Estimates for ideal, clean interfaces

Ag2BaGeS4 (110) [I-42m] with an Ag3Sn (021) [Pmmn] overlayer by ML-estimated r2SCAN+rVV10 (remark: this method failed a lab check: work of separation) → ideal work of separation (W_sep) 1 J m-2
I4/mmm In(001) on P42/mnm NiF2(100) by ML-estimated r2SCAN+rVV10 (remark: this method failed a lab check: work of separation) → ideal work of separation (W_sep) 0.43 J m-2
YIr2 (111) [Fd-3m] with a ZrW2 (111) [Fd-3m] overlayer by ML-estimated r2SCAN+rVV10 → ideal work of separation (W_sep) 6.25 J m-2
arsenic telluride (100) [C2/m] with a ThRh3 (100) [Pm-3m] overlayer by ML-estimated r2SCAN+rVV10 (remark: this method failed a lab check: work of separation) → ideal work of separation (W_sep) 3.42 J m-2
trivanadium silicide (100) [Pm-3n] with a LaZn5 (0001) [P6/mmm] overlayer by ML-estimated r2SCAN+rVV10 → ideal work of separation (W_sep) 3.15 J m-2
Pm-3m ZrRu(110) on Pm-3m NdZn(111) by ML-estimated r2SCAN+rVV10 → ideal work of separation (W_sep) 2.89 J m-2
RbLaSe2 (0001) [R-3m] with a tantalum diboride (0001) [P6/mmm] overlayer by ML-estimated r2SCAN+rVV10 (remark: this method failed a lab check: work of separation) → ideal work of separation (W_sep) 0.48 J m-2
aluminum (001) on CrB-structured vanadium monoboride (111) by ML-estimated r2SCAN+rVV10 (remark: this method has passed no lab check, and failed one on pairs that react) → separation work 3.43 J m-2
silver sulfate (001) [Fddd] with a calcium hydride (001) [Pnma] overlayer by ML-estimated r2SCAN+rVV10 → ideal work of separation (W_sep) 1.41 J m-2
HoTl (111) [Pm-3m] with a tantalum diboride (0001) [P6/mmm] overlayer by ML-estimated r2SCAN+rVV10 → ideal work of separation (W_sep) 3.55 J m-2
titanium monoboride (210) [Pnma] with a niobium tetratelluride (111) [P4/mcc] overlayer by ML-estimated r2SCAN+rVV10 → ideal work of separation (W_sep) 2.26 J m-2
iron (110) on niobium monoxide-structured niobium monoxide (110) by ML-estimated r2SCAN+rVV10 (remark: this method has passed no lab check, and failed one on pairs that react) → separation work 3.51 J m-2
titanium disilicide (010) [Cmcm] with a dinickel silicide (101) [Pnma] overlayer by ML-estimated r2SCAN+rVV10 → ideal work of separation (W_sep) 3.93 J m-2
SrPd2 (111) [Fd-3m] with a ScPt3 (110) [Pm-3m] overlayer by ML-estimated r2SCAN+rVV10 → ideal work of separation (W_sep) 2.74 J m-2
cobalt monosilicide (111) [P213] with a carbon (0001) [P63/mmc] overlayer by ML-estimated r2SCAN+rVV10 → ideal work of separation (W_sep) 0.65 J m-2
calcium pyrotantalate (100) [Fd-3m] with a rubidium hexachlorostannate (100) [Fm-3m] overlayer by ML-estimated r2SCAN+rVV10 → ideal work of separation (W_sep) 0.72 J m-2
KSmS2 (10-14) [R-3m] with a HoTl (110) [Pm-3m] overlayer by ML-estimated r2SCAN+rVV10 (remark: this method failed a lab check: work of separation) → ideal work of separation (W_sep) 1.02 J m-2
cobalt (100) [Fm-3m] with a gold (100) [Fm-3m] overlayer by ML-estimated r2SCAN+rVV10 → ideal work of separation (W_sep) 3.35 J m-2
F-43m BN(110) on Fm-3m SrF2(110) by ML-estimated r2SCAN+rVV10 → ideal work of separation (W_sep) 0.41 J m-2
Fm-3m TiN(100) on R-3m CuRhO2(10-11) by ML-estimated r2SCAN+rVV10 (remark: this method failed a lab check: work of separation) → ideal work of separation (W_sep) 2.3 J m-2
silver indium selenide (101) [I-42d] with an yttrium disilicide (10-10) [P6/mmm] overlayer by ML-estimated r2SCAN+rVV10 (remark: this method failed a lab check: work of separation) → ideal work of separation (W_sep) 0.87 J m-2
lithium (110) on Al-terminated 211 MAX-structured Ta2AlC (0001) by ML-estimated r2SCAN+rVV10 (remark: this method has passed no lab check, and failed one on pairs that react) → separation work 1.94 J m-2
digallium pentatelluride (121) [I4/m] with a scandium digermanide (021) [Cmcm] overlayer by ML-estimated r2SCAN+rVV10 (remark: this method failed a lab check: work of separation) → ideal work of separation (W_sep) 1.07 J m-2
strontium stannate (001) [Pnma] with a Bi2Al4O9 (100) [Pbam] overlayer by ML-estimated r2SCAN+rVV10 → ideal work of separation (W_sep) 0.76 J m-2
barium telluride (100) [Fm-3m] with a silver (111) [Fm-3m] overlayer by ML-estimated r2SCAN+rVV10 (remark: this method failed a lab check: work of separation) → ideal work of separation (W_sep) 0.74 J m-2
silver(III) oxide (010) [Fdd2] with an indium niobate (110) [P2/c] overlayer by ML-estimated r2SCAN+rVV10 → ideal work of separation (W_sep) 1.86 J m-2
zinc indium selenide (100) [I-4] with an yttrium disilicide (001) [I41/amd] overlayer by ML-estimated r2SCAN+rVV10 (remark: this method failed a lab check: work of separation) → ideal work of separation (W_sep) 0.71 J m-2
iridium oxide (101) [P42/mnm] with a TiRu (110) [Pm-3m] overlayer by ML-estimated r2SCAN+rVV10 → ideal work of separation (W_sep) 5.04 J m-2
calcium fluoride (110) [Fm-3m] with a magnesium (10-10) [P63/mmc] overlayer by ML-estimated r2SCAN+rVV10 (remark: this method failed a lab check: work of separation) → ideal work of separation (W_sep) 0.62 J m-2
zirconium monogermanide (001) [Pnma] with a Pt3Ge2 (101) [Pnma] overlayer by ML-estimated r2SCAN+rVV10 → ideal work of separation (W_sep) 2.33 J m-2
platinum diphosphide (100) [Pa-3] with a lithium iodide (100) [Fm-3m] overlayer by ML-estimated r2SCAN+rVV10 → ideal work of separation (W_sep) 0.58 J m-2
Ba(110) on ZrN(110) (rock salt structure) by ML-estimated r2SCAN+rVV10 (remark: this method has passed no lab check, and failed one on pairs that react) → separation work 2.04 J m-2